* Al3Pd2PtTi3 (P-62m, hexagonal): ML-DFT-r2SCAN absorption cross section per unit volume of a small sphere in water from 700 to 1350 nm 3.82 μm²/μm³